# ML estimates for known or invented materials

- amorphous Ca12As12Se76: ML-r²SCAN with HSE06's shift (remark: a learned potential made the glass; this method failed a lab check) predicted Tauc bandgap Eg 1.62 eV
- intermetallic BaMg2IrGa (space group P4/mmm): ML-DFT (r2SCAN) plasma frequency 2.96 eV